{"compound": "Ti3AlC2/GaN (10-10) stack", "method": "ML-r2SCAN meta-GGA", "specific interface energy γi [J/m2]": -1.3}
{"compound": "ordered Ti0.25Hf0.75Pd(20-1) surface", "space_group": "P2_1/m", "method": "ML-r2SCAN meta-GGA", "electron work function [eV]": 4.1}
{"compound": "InxGa1−xAs (x = 0.625)/In0.375Al0.625As0.4375Sb0.5625 heterojunction grown on InAs(110)", "method": "ML-HSE06 + spin-orbit coupling", "remark": "this method failed a lab check", "conduction band discontinuity ΔEc (positive if higher in the second layer) [eV]": 1.2}
{"compound": "MgHg5S6(2-1-11) surface", "space_group": "P31m", "method": "ML-r2SCAN meta-GGA", "ionization energy [eV]": 5.9}
{"compound": "Ti (0001) on a ZrO2 (110) (polar orthorhombic hafnia type) substrate", "method": "ML-r2SCAN+rVV10 with HSE06 band edges", "φBn [eV]": 1.1}
{"compound": "Pnma Cs2S(100) on I4/mmm Na3PaF8(001)", "method": "ML-r2SCAN+rVV10 with HSE06 band edges", "valence band discontinuity ΔEv (positive if higher in the film) [eV]": 4.8}
{"compound": "Sb", "space_group": "R-3m", "system": "dilute Ge impurity", "method": "ML-r2SCAN+rVV10", "ΔH_sol (elemental solute reference) [eV]": 0.3}
{"compound": "GaGeS homobilayer", "method": "ML-r2SCAN+rVV10", "remark": "this method failed a lab check", "work of adhesion [J/m2]": 0.25}